Surrogate-model predictions

1. 4H-SiC, Mg occupying one Si site with O substituting for Si as its nearest neighbour: ML-estimated HSE06 (remark: shallow levels aren't counted) depth of the -1/-2 level below the CBM 0.96 eV
2. polar orthorhombic HfO2, Sn_Hf-Y_Hf complex: estimated HSE06 binding energy for E_F pinned at the conduction band's bottom -0.18 eV